# Properties predicted by machine learning for materials that may not exist (not simulated directly)

| crystal | theory | n-type barrier height [eV] |
|---|---|---|
| In (101) coating on La-terminated X1 oxyorthosilicate-structured La2SiO5 (010) | ML-r2SCAN+rVV10 with HSE06 band edges | 2.13 |
| CuPd (110) coating on monoclinic tungsten trioxide-structured WO3 (010) | ML-r2SCAN+rVV10 with HSE06 band edges | 0.07 |
| Cr (110) coating on Al-terminated γ-LiAlO2-structured LiAlO2 (101) | ML-r2SCAN+rVV10 with HSE06 band edges | 2.72 |
| Pd (001) coating on BaO-terminated cubic perovskite-structured BaSnO3 (001) | ML-r2SCAN+rVV10 with HSE06 band edges | 0.28 |
| Cu (001) coating on fluorite-structured CaF2 (110) | ML-r2SCAN+rVV10 with HSE06 band edges | 4.24 |
| Pt3Sn (111) coating on sinoite-structured Si2N2O (110) | ML-r2SCAN+rVV10 with HSE06 band edges | 4.69 |
| Bi (0001) coating on calcite-structured MgCO3 (10−14) | ML-r2SCAN+rVV10 with HSE06 band edges | 2.72 |
| Ni (111) coating on rock salt-structured SrO (001) | ML-r2SCAN+rVV10 with HSE06 band edges | 2.36 |
| Ag (001) coating on fluorite-structured CeO2 (111) | ML-r2SCAN+rVV10 with HSE06 band edges | 0.83 |
| Os(0001) on SnO2(110) (rutile structure) | ML-r2SCAN+rVV10 with HSE06 band edges | 0.09 |
| TiN(001) on HfO2(110) (polar orthorhombic hafnia structure) | ML-r2SCAN+rVV10 with HSE06 band edges | 2.04 |
| Ir(001) on InTaO4(−111) (wolframite structure) | ML-r2SCAN+rVV10 with HSE06 band edges | 2.36 |